Surrogate-model predictions (not simulated directly):

- TaVGa4Fe7 (P-6m2): ML-r2SCAN interband ε2 (1.25 eV) 33.5
- Zr6Fe2CuSnPt (Imm2): ML-r2SCAN interband ε2 (1.25 eV) 34.0
- PdCrNi4 (P2/m): ML-r2SCAN+rVV10 interband ε2 (1.25 eV) 44.5
- Gd3Th3Ge4 (Amm2): ML-r2SCAN interband ε2 (1.25 eV) 21.9
- CoRhIr2 (Cmcm): ML-r2SCAN interband ε2 (1.25 eV) 69
- YHf2MgAl (P2/m): ML-r2SCAN interband ε2 (1.25 eV) 32.4
- Ba16La4TiRh (Immm): ML-r2SCAN interband ε2 (1.25 eV) 24.1
- Mg4Pd5Ga (P4/mmm): ML-r2SCAN interband ε2 (1.25 eV) 9.1
- HfNb3Ga10B8 (P-6): ML-r2SCAN interband ε2 (1.25 eV) 29.9
- Nb14Si3Pd (P4/nmm): ML-r2SCAN interband ε2 (1.25 eV) 46.2
- Pd2AuCu3 (Cmmm): ML-r2SCAN interband ε2 (1.25 eV) 27.2
- Sc2CdN (P6_3/mmc): ML-r2SCAN interband ε2 (1.25 eV) 19.2